Output of a DFT surrogate for materials that may not exist (not calculations):

| Compound | Symmetry | Case | Functional | Result |
|---|---|---|---|---|
| Y10MnBi5 | I422 | (101) surface | ML-r²SCAN | adsorption energy E_ads of O at the r2SCAN level -3.67 eV |
| (0 0 1) TcAl2 surface | Fddd | - | ML-RPBE | N adsorption energy (RPBE) -0.50 eV |
| V3Ge | Pm-3n | (100) surface | an ML model of the study of adsorption in HSE06 (starting from r2SCAN's structures) | adsorption energy E_ads of CO calculated with the HSE06 hybrid functional -2.92 eV |
| (20-21) Fe3GeBi2 surface | P6_3/mmc | - | an ML model of the study of adsorption in HSE06+D4 (starting from r2SCAN's structures) | ΔE_ads of H (HSE06-D4) -0.39 eV |
| Mn4Zn6Co3Ni3 | F-43m | (210) surface | ML-RPBE | C adsorption energy (RPBE) 1.88 eV |
| (0 0 1) Ac12Ga21Ag3P4C7N surface | C2/m | - | ML-r²SCAN | adsorption energy E_ads of H at the r2SCAN level -0.35 eV |
| TiMn3 | P3m1 | (0001) surface | ML-r²SCAN | adsorption energy E_ads of H at the r2SCAN level -0.89 eV |
| (1 1 1) FeSb2O3 surface | P4/mmm | - | ML-RPBE | N adsorption energy (RPBE) 1.12 eV |
| MnNbSe | P4/nmm | (001) surface | ML-RPBE | O adsorption energy (RPBE) 1.82 eV |
| (0 0 1) PdPt6Ge surface | Fmmm | - | ML-RPBE | H adsorption energy (RPBE) -0.37 eV |
| (1 1 -1) Pr2Co2Ga surface | C2/c | - | an ML model of the study of adsorption in HSE06+D4 (starting from r2SCAN's structures) | ΔE_ads of H (HSE06-D4) -1.00 eV |
| (0 0 1) Ti3RuZn2 surface | P4/mmm | - | ML-r²SCAN | adsorption energy E_ads of F at the r2SCAN level -2.33 eV |
| (1 0 2) Sr2Rh2Si surface | C2/c | - | ML-RPBE | C adsorption energy (RPBE) 2.41 eV |
| (0001) InTe6Se8 surface | R-3 | - | ML-RPBE | RPBE Ead(OH) 0.74 eV |
| Ca2Sc2O5 | Cmce | (110) surface | ML-RPBE | Cl adsorption energy (RPBE) -0.39 eV |
| (1 0 0) Ti6Nb4Ag3Te6S14 surface | C2/m | - | ML-RPBE | H adsorption energy (RPBE) 0.33 eV |
| (1 0 1) osmium diselenide surface | Pnma | - | ML-RPBE | C adsorption energy (RPBE) 2.77 eV |
| (1 0 0) LiZr3Zn4 surface | Im-3m | - | ML-RPBE | H adsorption energy (RPBE) -0.69 eV |
| Sn3S4 | C2/m | (001) surface | ML-r²SCAN | ΔE_OH* (r2SCAN) 0.74 eV |
| (10-11) Pd4Al3Ge surface | R3 | - | ML-BEEF-vdW, on RPBE's structures | BEEF-vdW adsorption energy of OOH 2.64 eV |
| (1 0 1) BaSc2Te4 surface | Pnma | - | ML-RPBE | O adsorption energy (RPBE) -0.14 eV |
| (1 0 -1) NaMgScWO6 surface | P2_1 | - | ML-r²SCAN | adsorption energy E_ads of F at the r2SCAN level 0.17 eV |
| Fe | Im-3m | (110) surface | ML-RPBE | N adsorption energy (RPBE) -0.90 eV |
| NiTiN2 | P4/mmm | (001) surface | an ML model of the study of adsorption in HSE06 (starting from r2SCAN's structures) | HSE06 adsorption energy of S -0.09 eV |